ML estimates for materials that may not exist:

GaVTe (space group P213)
functional: ML-DFT (r2SCAN)
K/G: 1.5

tetragonal Si5Ni4Zn (space group P4/mmm, tetragonal)
functional: ML-DFT (r2SCAN)
K/G: 3.4

trigonal Ti2Bi20Ir5Pd3 (space group P3m1, trigonal)
functional: ML-r2SCAN+rVV10
K/G: 2.7

Ca3Sb2O (space group Cmcm)
functional: ML-r2SCAN+rVV10
K/G: 1.7

tetragonal VAgPt (space group P4/nmm, tetragonal)
functional: ML-DFT (r2SCAN)
K/G: 2.8

triclinic CuB2SeO3 (space group P1, triclinic)
functional: ML-DFT (r2SCAN)
K/G: 1.7

Ti4TaRu5 (space group P4/mmm)
functional: ML-DFT (r2SCAN)
K/G: 2.1

rhombohedral Ta2MnIr2CuMg2 (space group R3m, rhombohedral)
functional: ML-DFT (r2SCAN)
K/G: 2.5

PtCu6Sb (space group Pmm2)
functional: ML-DFT (r2SCAN)
K/G: 3.7

rhombohedral CuAlP2Se6 (space group R3, rhombohedral)
functional: ML-r2SCAN+rVV10
K/G: 1.6

rhombohedral La8LiSe3S4 (space group R-3m, rhombohedral)
functional: ML-DFT (r2SCAN)
K/G: 2.0

orthorhombic In4Si2Tc2Ni3C2 (space group Pca2_1, orthorhombic)
functional: ML-DFT (r2SCAN)
K/G: 2.1

trigonal HfCo12Ge5Au3C6 (space group P-3, trigonal)
functional: ML-DFT (r2SCAN)
K/G: 2.4

cubic ordered Mg0.5Zn0.5Pd3 (space group Pm-3n, cubic)
functional: ML-DFT (r2SCAN)
K/G: 4.2

trigonal La6Zn4SiPd (space group P3m1, trigonal)
functional: ML-DFT (r2SCAN)
K/G: 2.7

rhombohedral Mg3NBr (space group R3m, rhombohedral)
functional: ML-DFT (r2SCAN)
K/G: 1.9

monoclinic PdAs2 (space group C2/c, monoclinic)
functional: ML-DFT (r2SCAN)
K/G: 2.1

cubic La3Co6Zn2 (space group Im-3m, cubic)
functional: ML-DFT (r2SCAN)
K/G: 3.1

tetragonal TaCu5Au4 (space group P4/mmm, tetragonal)
functional: ML-DFT (r2SCAN)
K/G: 4.1

LaIrCu4 (space group P-6m2)
functional: ML-DFT (r2SCAN)
K/G: 2.7

orthorhombic CrCuB3 (space group C222_1, orthorhombic)
functional: ML-DFT (r2SCAN)
K/G: 1.5

monoclinic Sr4La5C18 (space group C2/m, monoclinic)
functional: ML-DFT (r2SCAN)
K/G: 2.2

monoclinic Ba4SrGa2P2Pd12 (space group C2/m, monoclinic)
functional: ML-DFT (r2SCAN)
K/G: 3.1

trigonal Co2SnF6 (space group P-31m, trigonal)
functional: ML-r2SCAN+U
K/G: 3.5

TlGaSe2 (space group P-3m1)
functional: ML-r2SCAN+rVV10
K/G: 2.2

monoclinic LaMoO5 (space group P2_1/c, monoclinic)
functional: ML-DFT (r2SCAN)
K/G: 2.4

orthorhombic La3Mg2In11Fe3 (space group C222_1, orthorhombic)
functional: ML-DFT (r2SCAN)
K/G: 1.8

orthorhombic Ti5Co2NiC5 (space group Pmma, orthorhombic)
functional: ML-DFT (r2SCAN)
K/G: 1.6

orthorhombic CsMnO4 (space group Pnma, orthorhombic)
functional: ML-DFT (r2SCAN)
K/G: 2.6

tetragonal Al4GaSe3 (space group I4/mmm, tetragonal)
functional: ML-DFT (r2SCAN)
K/G: 1.7

tetragonal Mg2InGa2 (space group P4/mbm, tetragonal)
functional: ML-DFT (r2SCAN)
K/G: 3.3

orthorhombic La2OFeAl4 (space group Amm2, orthorhombic)
functional: ML-DFT (r2SCAN)
K/G: 1.6